Estimated by a model fitted to DFT

| crystal | functional | remark | result |
|---|---|---|---|
| antiperovskite Ti3InN(100) on top of tetragonal Sr2Nb5O9(001) | estimated r2SCAN+rVV10 | - | separation work 3.5 J/m² |
| orthorhombic Y4C5(010) on top of cubic Cu3Au(110) | estimated r2SCAN+rVV10 | - | separation work 2.5 J/m² |
| fcc Pd(110) on top of cubic Nb3Sn(110) | estimated r2SCAN+rVV10 | - | separation work 5.6 J/m² |
| orthorhombic Ir2Si(001) on top of hexagonal ZrB2(10-11) | estimated r2SCAN+rVV10 | - | separation work 4 J/m² |
| rock-salt NaI(100) on top of cubic BaTe(100) | estimated r2SCAN+rVV10 | - | separation work 0.2 J/m² |
| B2 HoRh(110) on top of monoclinic MgMoO4(110) | estimated r2SCAN+rVV10 | this method failed a lab check: work of separation | separation work 1.3 J/m² |
| Cu3Au(111) on Ti2N(101) (anti-rutile structure) | estimated r2SCAN+rVV10 | this method has passed no lab check, and failed one on pairs that react | ideal work of separation (W_sep) 2.9 J/m² |
| Cu(111)/C49-type HfSi2(101) interface | estimated r2SCAN+rVV10 | this method has passed no lab check, and failed one on pairs that react | ideal work of separation (W_sep) 3 J/m² |
| orthorhombic GeSe(001) on top of antifluorite Na2O(110) | estimated r2SCAN+rVV10 | - | separation work 1 J/m² |
| C15 NdMg2(111) on top of CsCl-type YbIn(111) | estimated r2SCAN+rVV10 | - | separation work 2 J/m² |
| hexagonal Cr2AlC(0001) on top of tetragonal Ti3Ge(101) | estimated r2SCAN+rVV10 | - | separation work 4.5 J/m² |
| monoclinic Co2Al9(101) on top of 4H SiC(0001)A | estimated r2SCAN+rVV10 | this method failed a lab check: work of separation | separation work 4.6 J/m² |
| orthorhombic PtSi(100) on top of tetragonal Ba2PbO4(112) | estimated r2SCAN+rVV10 | this method failed a lab check: work of separation | separation work 3.2 J/m² |